Provenance: each value below was estimated by a machine-learned model emulating the named method, and none was calculated or measured. Some random noise has been added.

For a system consisting of Au(111) on YVO4(100) (zircon structure) with C at an areal density of 9.0 nm^-2 trapped beneath the film (remark: this method failed a lab check: a work of adhesion's change between two substrates), the ML-predicted r2SCAN+rVV10 relaxed separation work is about 0.46 J/m².
If ML-predicted r2SCAN is used for Ni(001) deposited over 13.5 atoms of O per square nanometre on Pd-ended PdCoO2(0001) (delafossite structure) (remark: not checked against measurements), the resulting separation energy per unit area (after relaxation, impurity kept on the side that minimizes the energy) is about 2.4 J/m2.
In this work, the work of separation (relaxed, with the impurity staying on whichever surface gives the lower energy) for scheelite-type HfGeO4(001) covered first with S at an areal density of 6.0 nm^-2 and then with Au(001) (remark: not checked against measurements) at the ML-predicted r2SCAN level is about 0.0 J/m2.
For Sn(100) deposited over 1.08 ML of C on SrO(110) (rock salt structure) (remark: this method failed a lab check: a work of adhesion's change between two substrates), the ML-predicted r2SCAN+rVV10 relaxed work of separation (cost per unit area of detaching the film, with the impurity on the more favourable face) is about 0.4 J/m².
This section concerns the In(101)/Al2O3(100) (β-gallia structure) boundary decorated with an amount of O equivalent to 2/3 ML (remark: not checked against measurements), whose separation energy per unit area (after relaxation, impurity kept on the side that minimizes the energy) in ML-predicted r2SCAN is 0.38 J/m2.
Evaluating the relaxed adhesion energy (work per area to split the interface, minimized over which surface keeps the impurity) for the interface between Rh(111) and Si-ended X1 oxyorthosilicate-type La2SiO5(010) containing 1.1e15 B atoms per square centimetre (remark: this method failed a lab check: a work of adhesion's change between two substrates) with ML-predicted r2SCAN+rVV10 gives 1.43 J/m².
Based on ML-predicted r2SCAN+rVV10, the film-substrate work of separation (including relaxation, with the impurity remaining on the surface where it is more stable) for the Ca(111)/N-ended ε-Fe2N-type Ta2N(11-21) stack with an amount of B equivalent to 1.75 ML between the layers (remark: this method has passed no lab check, and failed one on pairs that react) is estimated at about 1.71 J/m2.
Our ML-predicted r2SCAN+rVV10 estimate of the film-substrate work of separation (including relaxation, with the impurity remaining on the surface where it is more stable) for In(101) on MoSi-ended Mo3Si(001) (A15 structure) with 11.8 atoms/nm² of B where the two meet (remark: this method has passed no lab check, and failed one on pairs that react) is about 1.3 J/m².
The ML-predicted r2SCAN functional places the work of separation (relaxed separated slabs minus the joined interface, per unit area, with the impurity on its preferred side) for Pb(001) deposited over B at 0.67 monolayer coverage on Y2SiO5(001) (X2 oxyorthosilicate structure) (remark: not checked against measurements) at about 0.44 J/m2.
